Predictions of a model fitted to DFT for materials that may not exist (not simulated directly).

At the ML-r2SCAN meta-GGA level, the (130) surface of Ti3Zr (space group Cmcm) shows an E_vac − EF of 3.6 eV. At the ML-r2SCAN meta-GGA level, an orthorhombic AcCuGa2(021) slab (space group Cmcm) shows an E_vac − EF of 3.0 eV. According to ML-r2SCAN meta-GGA, a tetragonal ScCuAl4(001) slab (space group I4/mmm) has an E_vac − EF of 4.1 eV. At the ML-r2SCAN+rVV10 level, an orthorhombic Li2Si(021) slab (space group Cmcm) shows an E_vac − EF of 2.7 eV. According to ML-r2SCAN meta-GGA, a trigonal Cr2Si(11-22) slab (space group P31m) has an E_vac − EF of 4.3 eV. According to ML-DFT (PBEsol), the (11-20) surface of SrPtAuIn (space group R3m) has an E_vac − EF of 3.7 eV. At the ML-r2SCAN meta-GGA level, the (120) surface of Ti2MnNiGeSi (space group Pmn21) shows an E_vac − EF of 4.3 eV. At the ML-r2SCAN+rVV10 level, the (111) surface of FePt6Sn (space group P4/mmm) shows an E_vac − EF of 5.0 eV. According to ML-r2SCAN meta-GGA, a hexagonal Y5Ge3H(10-11) slab (space group P63/mcm) has an E_vac − EF of 3.1 eV. At the ML-r2SCAN meta-GGA level, the (311) surface of Tm3Sc2Al2 (space group C2/c) shows an E_vac − EF of 3.5 eV. At the ML-r2SCAN meta-GGA level, an orthorhombic La4C5(110) slab (space group Pbam) shows an E_vac − EF of 2.7 eV. According to ML-r2SCAN meta-GGA, an orthorhombic Ti3Cr2B6(131) slab (space group Cmmm) has an E_vac − EF of 4.5 eV. At the ML-r2SCAN meta-GGA level, a monoclinic NiPd(102) slab (space group P21/m) shows an E_vac − EF of 4.7 eV. At the ML-optB86b-vdW level, a cubic CuIn2S4(211) slab (space group Fd-3m) shows an E_vac − EF of 5.9 eV. At the ML-r2SCAN meta-GGA level, the (100) surface of Fe2Rh3In (space group P4/nmm) shows an E_vac − EF of 4.5 eV. At the ML-r2SCAN meta-GGA level, the (0001) surface of Pb2Te2Se (space group R-3m) shows an E_vac − EF of 5.3 eV. According to ML-r2SCAN meta-GGA, a tetragonal TaNb(101) slab (space group P4/nmm) has an E_vac − EF of 3.9 eV. According to ML-r2SCAN meta-GGA, a monoclinic Y3RhTe(011) slab (space group P21/m) has an E_vac − EF of 3.1 eV. According to ML-r2SCAN+rVV10, a monoclinic Au4Sn(110) slab (space group C2/m) has an E_vac − EF of 4.8 eV. According to ML-r2SCAN meta-GGA, a hexagonal W2Co3Ga(10-12) slab (space group P63/mmc) has an E_vac − EF of 4.4 eV. According to ML-r2SCAN meta-GGA, a tetragonal YPt3Ge(110) slab (space group P4mm) has an E_vac − EF of 4.3 eV. According to ML-r2SCAN meta-GGA, a rhombohedral Pd3Sr2O2(01-12) slab (space group R-3m) has an E_vac − EF of 3.2 eV. At the ML-r2SCAN meta-GGA level, a rhombohedral AcYO2(10-11) slab (space group R-3m) shows an E_vac − EF of 2.6 eV. According to ML-r2SCAN meta-GGA, a cubic CTi3(110) slab (space group Pm-3m) has an E_vac − EF of 3.4 eV.